Values estimated by a neural network for possibly hypothetical materials:

Hf3N6W [#17]
functional: ML-r2SCAN
r2SCAN-BTE orientationally averaged lattice thermal conductivity at 300 K in the isotopically pure limit: 5.6 W/m·K

Ca2MnNaO6 [#14]
functional: ML-r2SCAN
remark: without LO-TO splitting
ω_max(Γ): 700 cm^-1

Mo4CH2 [Pbam], (100) surface
functional: ML-r2SCAN
surface energy γ: 2.58 J m⁻²

non-crystalline In15Si52S33
functional: ML-r2SCAN+rVV10
remark: a learned potential made the glass
volumetric mass density: 3.20 g/cm^3

BeUO4 [P2/c], O migration by the vacancy mechanism, charge: -2, path: the easiest
functional: ML-r2SCAN on a learned potential's paths
diffusion energy barrier: 0.70 eV

NiSn(PO4)2 [C2/m]
functional: ML-r2SCAN
effective mass (holes): 3.8 mₑ

BiLi2SScTe3 [#15], neutral vacancy on the sulfur sublattice, S-rich conditions
functional: ML-r2SCAN+rVV10
E_f: 3.47 eV

La3SrZn4 [#123]
functional: ML-r2SCAN
G-modulus: 24.7 GPa

non-crystalline Sn15Ge20P4Se61
functional: ML-r2SCAN+rVV10
remark: a learned potential made the glass
volumetric mass density: 4.63 g/cm^3

NiTaTi3 [#160]
functional: ML-r2SCAN
G-modulus: 54 GPa

YB12/BAs (110) interface
functional: ML-r2SCAN with HSE06 band edges
remark: this method failed a lab check
ΦBn: 1.34 eV

non-crystalline Ga28Ge19Se47S6
functional: ML-r2SCAN+D3
remark: a learned potential made the glass
energy of formation (E_form): -0.43 eV/atom

K0.5Na0.5Ta0.75Sb0.25O3/K0.5Ag0.5NbO3 heterojunction, strained to BiScO3 (001)
functional: an ML model of a dielectric-dependent hybrid+SOC
remark: this method failed a lab check
conduction band offset (K0.5Ag0.5NbO3 relative to K0.5Na0.5Ta0.75Sb0.25O3): -0.84 eV

amorphous SiO2–HfO2 dielectric stack incorporating an interlayer of beryllium oxide
functional: ML-r2SCAN
remark: a learned potential made the glass; this method failed a lab check; the HfO2 is largely crystalline
threshold voltage shift ΔVth: 0.054 V

AlV4SiO8 [F-43m]
functional: ML-r2SCAN
G-modulus: 98 GPa

non-crystalline 59.3Al2O3·25.9Y2O3·14.8SiO2
functional: ML-r2SCAN+rVV10
remark: a learned potential made the glass
formation energy relative to the pure elements: -3.39 eV/atom